Machine-learning estimates, not calculations

Fm-3m RbI(100) on P63/mmc BN(0001) | ML-r²SCAN+rVV10 | work of separation: 0.23 J/m²
film of TmMg(100) on HfS2(0001) | ML-r²SCAN+rVV10 (remark: this method failed a lab check: work of separation) | work of separation: 2.1 J/m²
film of B6As(10-11) on KBiS2(10-14) | ML-r²SCAN+rVV10 | work of separation: 1.06 J/m²
P-6m2 WC(11-20) on P63/mmc MnAs(10-10) | ML-r²SCAN+rVV10 | work of separation: 2.21 J/m²
film of NaMgAs(101) on hexagonal MoTe2(0001) | ML-r²SCAN+rVV10 | work of separation: 0.36 J/m²
film of Y2BiO2(001) on In(001) | ML-r²SCAN+rVV10 | work of separation: 2.17 J/m²
film of W2C(010) on AlN(10-10) | ML-r²SCAN+rVV10 (remark: this method failed a lab check: work of separation) | work of separation: 3.5 J/m²
Fm-3m LaH2(111) on Fm-3m CaF2(111) | ML-r²SCAN+rVV10 (remark: this method failed a lab check: work of separation) | work of separation: 1.03 J/m²